Machine-learning estimates, not calculations

| Formula | Functional | Separation work [J/m2] |
|---|---|---|
| chalcopyrite AgGaTe2(110)/hexagonal NaO(10-10) | surrogate r2SCAN+rVV10 | 0.99 |